Machine-learning estimates, not calculations

Ni2Si(101)/KErTe2(0001) interface by ML-r2SCAN+rVV10 (remark: this method failed a lab check: work of separation) => work of separation 0.45 J m⁻²
Ti3InN(110)/Ir(110) interface by ML-r2SCAN+rVV10 => work of separation 6.15 J m⁻²
Pt(110)/Ta5B6(010) interface by ML-r2SCAN+rVV10 => work of separation 5.4 J m⁻²
Pd(110)/Mo2B(211) interface by ML-r2SCAN+rVV10 => work of separation 4.38 J m⁻²
Re(0001)/AlInAs2(100) [zincblende (110)] interface by ML-r2SCAN+rVV10 (remark: this method failed a lab check: work of separation) => work of separation 2.49 J m⁻²
LaB6(111)/YbIn(111) interface by ML-r2SCAN+rVV10 => work of separation 1.63 J m⁻²
ZrTe5(010)/Y3Ge5(010) interface by ML-r2SCAN+rVV10 => work of separation 0.72 J m⁻²
TaSi2(0001)/V(111) interface by ML-r2SCAN+rVV10 => work of separation 4.8 J m⁻²
CoPt(001)/ZrH2(101) interface by ML-r2SCAN+rVV10 => work of separation 3.55 J m⁻²
AgGaSe2(110)/MgSiAs2(110) interface by ML-r2SCAN+rVV10 => work of separation 1.23 J m⁻²
P-4m2 InGaAs2(100) [zincblende (110)] on P-4m2 AlInP2(100) [zincblende (110)] by ML-r2SCAN+rVV10 => work of separation 1.89 J m⁻²
Sr2Si(001)/K2PtS2(001) interface by ML-r2SCAN+rVV10 => work of separation 0.56 J m⁻²
P4/mbm Mo3B2(201) on Imma BaPbO3(121) by ML-r2SCAN+rVV10 (remark: this method failed a lab check: work of separation) => work of separation 3.68 J m⁻²
In(001)/Zr2Ni(101) interface by ML-r2SCAN+rVV10 => work of separation 2.6 J m⁻²
Ta2Ni(110)/Er(0001) interface by ML-r2SCAN+rVV10 => work of separation 3.88 J m⁻²
CaO2H2(0001)/Ba2PCl(0001) interface by ML-r2SCAN+rVV10 => work of separation 0.17 J m⁻²